* Pd, dilute limit of Al doping: ML-DFT-r2SCAN enthalpy of solution from the pure element -2.7 eV
* HfSbTi₂ (I-4), (130) surface plane: an ML model of the study of adsorption in HSE06 (starting from r2SCAN's structures) energy of adsorption of OH from the Heyd–Scuseria–Ernzerhof (HSE06) functional -2.7 eV
* AsBaF₂Sc (P1): ML-HSEsol optical permittivity ε_opt 5.6
* AuGa₃Y₄ (P4/mmm): ML-DFT-r2SCAN shear elastic modulus 34 GPa
* RhPd2Pt3 (P4/mmm): ML-DFT-r2SCAN predicted VBM–CBM gap 0.0 eV
* 1L MoS₂ in contact with VS₂: ML-r2SCAN+rVV10 with HSE06 band edges (remark: this method failed a lab check) n-type Schottky barrier height 1.3 eV
* AlGaIn₂Sr (I-4m2): ML-DFT-r2SCAN bare plasma frequency ω_pl 4.1 eV
* Co4Ga3Ge3 (P3m1), (11-20) surface: ML-DFT-r2SCAN workfunction 4.7 eV
* GaAs–In₀.₃₇₅Al₀.₁₈₇₅Ga₀.₄₃₇₅As₀.₅P₀.₅ heterointerface on GaAs(001): ML-HSE06 with spin–orbit coupling (remark: this method failed a lab check) valence band discontinuity ΔE_v (positive if higher in GaAs) 0.3 eV
* AuO₄Ra₂Sc (Pm): ML-DFT-r2SCAN shear elastic modulus 29 GPa
* Bi(0001) on Sr-ended SrHfO3(010) (orthorhombic perovskite structure): ML-r2SCAN+rVV10 (remark: this method failed a lab check) interfacial work of separation 0.4 J/m²
* SrLaB12 (Fm-3m): ML-DFT-r2SCAN shear elastic modulus 135 GPa
* amorphous SiO₂/HfO₂ with a mixed-oxide dipole layer (50% Ba, 50% Sn, 3.6×10¹⁴ cations/cm²): ML-DFT-r2SCAN (remark: a learned potential made the glass; this method failed a lab check; the HfO2 is largely crystalline) threshold voltage shift ΔV_th -0.80 V
* Ga₂₀LaMg₁₆Y₃ (P4/mmm): ML-DFT-r2SCAN bare plasma frequency ω_pl 5.5 eV
* Mg₃S₃Se₄Zn₄ (P1): ML-r2SCANh total (electronic + ionic) dielectric constant 8
* NaSbO2 (Cc): ML-DFT-r2SCAN high-frequency dielectric constant ε_∞ (r2SCAN) 3.9